ML-r²SCAN with HSE06 band edges gives a vacancy on the manganese sublattice in Mn₂SiO₅ (Pnnm, #58) (remark: further charges may be stable) a (0/+) charge transition level above the VBM of 0.7 eV. ML-DD-RSH-CAM predicts that a chromium-on-oxygen antisite defect in lead(II) chromate (I4₁/amd, #141) (remark: further charges may be stable) has a (0/+) charge transition level above the VBM of 2.7 eV.